Surrogate-model predictions

formula & space group & case & functional & remark & result \\
\hline
wurtzite ZnO & - & nearest-neighbour configuration of the N_O substitutional defect and Al at a site normally held by Zn & ML-predicted HSE06 & shallow levels aren't counted & location of ε(+1/0) above the valence band edge 0.57 eV \\
wurtzite AlN & P63mc & O substituting for N paired with P on the N site & ML-estimated HSE06 & shallow levels aren't counted & +2/+1 level relative to the VBM 0.47 eV \\
4H-SiC & - & K_C-F_i pair & ML-predicted HSE06 & shallow levels aren't counted & +2/0 level relative to the VBM 1.22 eV \\
θ-Al2O3 & - & complex of substitutional F on the O sublattice and interstitial Cu & ML-predicted HSE06 & shallow levels aren't counted & thermodynamic +3/+2 level above the valence band 1.54 eV \\
zinc-blende GaAs & - & Mg on Ga's site next to interstitial C & ML-predicted HSE06 & shallow levels aren't counted & +1/0 thermodynamic level (from VBM) 0.38 eV \\
diamond (C) & - & complex of an interstitial Be atom and substitutional Pt on the C site at nearest-neighbour separation & ML-estimated HSE06 & shallow levels aren't counted & position of the 0/-1 level above the VBM 3.66 eV \\
rutile SnO2 & - & Si replacing a Sn atom beside C substituting for O & estimated HSE06 & shallow levels aren't counted & +6/+4 charge-state transition energy above the VBM 1.07 eV \\
anatase TiO2 & I41/amd & I-on-O substitution with B occupying one Ti site as its nearest neighbour & surrogate HSE06 & shallow levels aren't counted & transition level above valence band (+5/+4) 0.62 eV \\